Task: estimate the ML model of a dielectric-dependent hybrid + spin-orbit coupling result for the interface of CaHfO3 with PbHfxSn1−xO3 (x = 0.25) on KTaO3(001) (remark: this method failed a lab check).
Answer: hole barrier from the first layer into the second -0.89 eV

Task: estimate the ML model of a dielectric-dependent hybrid + spin-orbit coupling result for Ba0.5Pb0.5SnO3/BaZrO3 on Ba0.5Pb0.5TiO3(001) (remark: this method failed a lab check).
Answer: hole barrier from the first layer into the second 0.33 eV

Q: What does an ML model of a dielectric-dependent hybrid + spin-orbit coupling give for the interface of BaZrxTi1−xO3 (x = 0.75) with BaZrxSn1−xO3 (x = 0.5) on BaSnO3(001) (remark: this method failed a lab check)?
A: The hole barrier from the first layer into the second is 0.32 eV.

Task: estimate the ML model of a dielectric-dependent hybrid + spin-orbit coupling result for the interface of β-(AlxGa1−x)2O3 (x = 0.625) with β-Al0.25In0.25Ga1.5O3 on β-Al0.5Ga1.5O3(001) (remark: this method failed a lab check).
Answer: hole barrier from the first layer into the second -0.24 eV

Q: What does an ML model of a dielectric-dependent hybrid + spin-orbit coupling give for PbHf0.5Ge0.5O3/La0.5Y0.5ScO3 on La0.5Y0.5AlO3(001) (remark: this method failed a lab check)?
A: The hole barrier from the first layer into the second is 0.75 eV.

Q: What does an ML model of a dielectric-dependent hybrid + spin-orbit coupling give for NaTaO3/Ba0.5Sr0.5TiO3 on LaAlO3(001) (remark: this method failed a lab check)?
A: The hole barrier from the first layer into the second is -0.78 eV.

Task: estimate the ML model of a dielectric-dependent hybrid + spin-orbit coupling result for the interface of SrxPb1−xGeO3 (x = 0.5) with BaxPb1−xZrO3 (x = 0.5) on SrTiO3(001) (remark: this method failed a lab check).
Answer: hole barrier from the first layer into the second -0.06 eV

Task: estimate the ML model of a dielectric-dependent hybrid + spin-orbit coupling result for the interface of β-AlInxGa1−xO3 (x = 0.5) with β-(AlxIn1−x)2O3 (x = 0.75) on β-Ga2O3(010) (remark: this method failed a lab check).
Answer: hole barrier from the first layer into the second 0.17 eV

Q: What does an ML model of a dielectric-dependent hybrid + spin-orbit coupling give for the interface of LaxBi1−xInO3 (x = 0.5) with Ca0.5Pb0.5Hf0.75Ti0.25O3 on SrSnO3(001) (remark: this method failed a lab check)?
A: The hole barrier from the first layer into the second is -0.27 eV.

Q: What does an ML model of a dielectric-dependent hybrid + spin-orbit coupling give for the interface of YAlxIn1−xO3 (x = 0.25) with SrxPb1−xZrO3 (x = 0.5) on BaHf0.5Ge0.5O3(001) (remark: this method failed a lab check)?
A: The hole barrier from the first layer into the second is -0.77 eV.

Task: estimate the ML model of a dielectric-dependent hybrid + spin-orbit coupling result for the interface of NaTaO3 with BaHfxSn1−xO3 (x = 0.5) on SrTiO3(001) (remark: this method failed a lab check).
Answer: hole barrier from the first layer into the second 0.13 eV

Task: estimate the ML model of a dielectric-dependent hybrid + spin-orbit coupling result for the interface of PbTiO3 with SrHfxTi1−xO3 (x = 0.25) on CaHf0.25Sn0.75O3(001) (remark: this method failed a lab check).
Answer: hole barrier from the first layer into the second 1.16 eV